Estimates for ideal, clean interfaces

| Crystal | Method | Remark | Separation work [J/m²] |
|---|---|---|---|
| Fe(110) bonded to Sr-terminated orthorhombic perovskite-structured SrZrO3(101) | ML-predicted r2SCAN+rVV10 | this method failed a lab check: a work of adhesion's change between two substrates | 1.14 |